ML estimates for known or invented materials.

formula & symmetry & system & theory & mean lattice thermal conductivity with one isotope of each element at 300 K by the Boltzmann equation in r2SCAN [W/(m K)] \\
\hline
RbLiSe & P4/nmm & temperature: 300 & ML-r2SCAN meta-GGA & 2.33 \\